Surrogate-model predictions

We ran ML-estimated r²SCAN+rVV10 on P63/mmc PdTe(10-10) on I-42m Cu2ZnGeSe4(001) (remark: this method failed a lab check: work of separation) and found that its interfacial work of separation is 0.5 J/m². When scheelite-structured PbWO₄(101) with a Ta(110) overlayer is calculated with ML-estimated r²SCAN+rVV10 (remark: this method failed a lab check: a work of adhesion's change between two substrates), the interfacial work of separation is 1.2 J/m². We ran ML-estimated r²SCAN+rVV10 on LaGa₂(101̄1) (P6/mmm)/AgScO₂(011̄2) (R3̄m) (remark: this method failed a lab check: work of separation) and found that its interfacial work of separation is 1.3 J/m². We ran ML-estimated r²SCAN+rVV10 on Si(110) (Fd3̄m)/GaF₃(011̄2) (R3̄c) and found that its interfacial work of separation is 1.3 J/m². We ran ML-estimated r²SCAN+rVV10 on Ca₃SnO(110) (Pm3̄m)/Ca₃SiO(100) (Pnma) and found that its interfacial work of separation is 2.1 J/m². When Nb(110) (Im3̄m)/BaAg₅(101̄0) (P6/mmm) is calculated with ML-estimated r²SCAN+rVV10, the interfacial work of separation is 2.5 J/m². We ran ML-estimated r²SCAN+rVV10 on BaSnF₆(011̄2) (R3̄)/LaSb₅O₁₂(101̄4) (R3̄m) and found that its interfacial work of separation is 0.7 J/m². We ran ML-estimated r²SCAN+rVV10 on Ta₂Ni(110) (I4/mcm)/GeS(100) (Pnma) (remark: this method failed a lab check: work of separation) and found that its interfacial work of separation is 3.3 J/m².